Machine-learning estimates, not calculations

When a complex of interstitial Cr and interstitial vanadium in o-hafnium oxide (No. 29) is calculated with ML-predicted hybrid DFT (HSE06), the pairing energy (> 0 is attractive) for (Cr_i-vanadium_i)^{5+} formed from Cr_i^{2+} + vanadium_i^{3+} is -0.73 eV.